Machine-learning estimates.

We ran ML-r2SCAN+U on KV3Si6O17 (space group Cc) and found that its formation energy from the elements is -2.9 eV/atom.

When NiSi2P3 (space group #44) is calculated with ML-r2SCAN meta-GGA, the formation energy from the elements is -0.3 eV/atom.

We ran ML-r2SCAN meta-GGA on Zn4In4Ag4Mo3Pt (space group #216) and found that its formation energy from the elements is 0.1 eV/atom.

We ran ML-r2SCAN meta-GGA on La3Au8Al3 (space group #12) and found that its formation energy from the elements is -0.8 eV/atom.